Estimates, from a fitted model

For each compound: ML-estimated longitudinal sound velocity [km/sec]; ML-estimated highest Γ-point phonon frequency [cm⁻¹]; ML-estimated volume per atom [Å³]
CsNb3Cl16 = 2.6, 422, 28.1
BaGa₂Si₀.₁Sn₀.₉Se₆ = 3.3, 347, 27.6
AgGeTe3 = 2.7, 244, 29.4
CsNa₈Ga₃As₆ = 3.6, 276, 25.3
LaHo₃Ag₂ = 3.1, 134, 27.0
Cu3GaSe4 [I-42m] = 4.1, 241, 21.0
PtI₂ = 2.2, 190, 32.3
V₅Pt₃ = 5.1, 303, 14.20
Sb₄I₂O₅ = 2.9, 615, 22.1
FeAs₁.₆Sb₀.₄ = 5.8, 338, 16.21
SmCo2Sn2 = 4.5, 253, 19.35
Tm₂PtC = 4.0, 468, 18.59